{"formula": "Ba2SrPb2Sn4", "sg": "P-3m1", "xc": "ML-r2SCAN+rVV10", "enthalpy of formation [eV atom⁻¹]": -0.63}
{"formula": "gallium nitride covered by a-SrO", "xc": "ML-r2SCAN with hybrid band edges", "remark": "a learned potential made the glass; this method failed a lab check", "conduction-edge offset (barrier for electrons) [eV]": 0.91}
{"formula": "interface of β-(AlxGa1−x)2O3 (x = 0.125) with β-Al1.25In0.25Ga0.5O3, coherently strained to (010)-oriented β-Al0.5Ga1.5O3", "xc": "an ML model of a dielectric-dependent hybrid + spin-orbit coupling", "remark": "this method failed a lab check", "conduction band discontinuity ΔE_c (positive if higher in β-Al1.25In0.25Ga0.5O3) [eV]": 0.48}
{"formula": "Sc3GaZr3O12", "sg": "R3", "case": "(0001) surface", "xc": "ML-r2SCAN meta-GGA", "ionization potential (IP) [eV]": 7.06}
{"formula": "CrAuSe2", "sg": "R3m", "case": "magnesium on the gold site", "xc": "ML-r2SCAN with HSE06 band edges", "remark": "further charges may be stable", "(−/0) thermodynamic transition level above the valence band edge [eV]": 1.04}
{"formula": "CuHgMn2O6", "sg": "P-1", "case": "(010) surface", "xc": "ML-r2SCAN meta-GGA", "H adsorption energy (r2SCAN) [eV]": -1.46}
{"formula": "Sr6O5Se", "sg": "C2/m", "xc": "ML-HSE06 hybrid DFT", "predicted band-gap energy [eV]": 4.08}
{"formula": "SrNb2O6", "sg": "Fm-3m", "xc": "ML-r2SCAN+rVV10", "shear modulus [GPa]": 118}
{"formula": "AlLiSiSe4", "sg": "I-4", "xc": "ML-HSE06 hybrid DFT", "ε_∞": 4.98}
{"formula": "O-terminated diamond(110)/tantalum disilicide interface", "xc": "ML-r2SCAN meta-GGA", "specific interfacial energy [J/m²]": -1.43}
{"formula": "a-Si36.5La2.3O30.6N30.6", "xc": "ML-r2SCAN with HSE06's shift", "remark": "a learned potential made the glass; this method failed a lab check", "predicted band gap energy by the Tauc method [eV]": 5.02}
{"formula": "L12 HfIr3(111)/rock-salt magnesium oxide (100) contact", "xc": "ML-r2SCAN+rVV10 with HSE06 band edges", "remark": "this method failed a lab check", "Φ_Bn [eV]": 3.44}
{"formula": "SnGe3S8", "sg": "Immm", "case": "Ge and Sn on each other's sites, charge: 0", "xc": "ML-r2SCAN meta-GGA", "ΔE for site exchange of a nearby atom pair [eV]": -0.09}
{"formula": "Cu3Cr9C8", "sg": "P4/m", "xc": "ML-r2SCAN meta-GGA", "predicted band-gap energy [eV]": 0.00}
{"formula": "ScAlO3", "sg": "Pnma", "case": "H on O's site", "xc": "ML-r2SCAN with HSE06 band edges", "remark": "further charges may be stable", "(0/+) thermodynamic transition level above the valence band edge [eV]": 5.17}
{"formula": "silicon(111)/ZrNi interface, with segregated Ir", "xc": "ML-r2SCAN with HSE06 band edges", "remark": "this method failed a lab check", "Φ_Bn [eV]": 0.41}